Output of a DFT surrogate for materials that may not exist.

With ML-r2SCAN+rVV10, we obtain for amorphous La74Sr26 oxynitride with 33% N (remark: a learned potential made the glass) a gravimetric density of 5.59 g/cm³. Calculations on Al15Ga16Si2As31 in Cm, #8 with ML-r2SCANh yield a formation energy from the elements of -0.51 eV/atom.